At the ML-DFT-r2SCAN level, SrTiGe3O9 in P-6c2 shows a volume of 14.0 Å³ per atom.
At the ML-r2SCAN+U level, monoclinic MgAg2CoF6 in P21/c shows a bulk over shear modulus of 3.22.
At the ML-DFT-r2SCAN level, tetragonal CsRbPdH2 in I4mm shows an electron mass (in the ab plane) of 0.52 m_e.
According to ML-r2SCAN shifted to the HSE06 gap, monoclinic Zr3TeMoPb5O15 in Cm has a refractive index at long wavelengths of 2.37.
According to ML-DFT-r2SCAN, orthorhombic Nd3K5 in Cmcm has a Debye temperature of 125 K.
At the ML-r2SCAN+rVV10 level, I41md NbAs(001) on Pn-3m SiC2N4(100) shows an interface dipole of -2.13 eV.
At the ML-r2SCAN+rVV10 shifted to the HSE06 gap level, rhombohedral YGaSe2 in R-3m shows a birefringence at long wavelengths of 0.112.
According to ML-r2SCAN+SOC, monoclinic Cs2Sn(NO3)6 in P21/c has a valence spin splitting of 0.00 meV.
At the ML-DFT-r2SCAN level, orthorhombic Y4Sb2Rh2N2O13 in Pmm2 shows a hydrostatic bulk modulus of 124 GPa.
According to ML-DFT-r2SCAN, orthorhombic Ti2PdAu3Al4 in Cmmm has a least unscreened plasma energy over polarisations of 2.68 eV.
According to ML-r2SCAN+U, monoclinic Ga2NiMnO6 in C2/m has a Curie Weiss temperature of 22 K.
At the ML-r2SCAN and HSE06 level, orthorhombic ordered Ba0.5Ca0.5Al2O4 in Pmm2 shows a strongest infrared line of 789 cm-1.
At the ML-DFT-r2SCAN level, monoclinic Sc6P2NS3 in C2/m shows a reflectance (dip in reflectance) of 16.6 %.
At the ML-DFT-r2SCAN level, Ru2MnIr in P4/mmm shows a reflectance (450 nm) of 69.5 %.
At the ML-DFT-r2SCAN level, orthorhombic Mg2Ga2O5 in Pmma shows a hole density of states mass of 5.1 m_e.
At the ML-DFT-HSE06 level, hexagonal HgP2 in P63/mmc shows an electronic polarisability of 13.8 Å³ per formula unit.
At the ML-DFT-HSE06 level, MgPt3O6 in Cmmm shows a density of 10.5 g/cm³.
According to ML-DFT-r2SCAN, orthorhombic Y2MgCo2 in Immm has a reflectance (550 nm) of 56.1 %.
At the ML-DD-r2SCANH with spin-orbit coupling level, monoclinic Li4Cu2BiAsS8 in C2 shows an excess of the least direct gap over the band gap by DD-r2SCANH of 0.071 eV.
According to ML-DFT-r2SCAN, monoclinic Ca2CuF6 in P21/c has a vibrational free energy (600 K) of -96 meV/atom.
According to ML-DFT-r2SCAN, orthorhombic Sr3Nb4Co2N8 in Pbcm has an elastic constant (C33) of 320 GPa.
According to ML-DFT-r2SCAN, tetragonal ScInGaAg8 in P4/n has a states at the Fermi level of 0.331 per eV per atom.
At the ML-DFT-r2SCAN level, tetragonal Mg3Ba2Al in P4/mmm shows a lowest plasma frequency of 2.40 eV.
At the ML-DFT-r2SCAN level, tetragonal SrNiGaSi2 in I-4m2 shows a states at the Fermi level of 0.275 per eV per atom.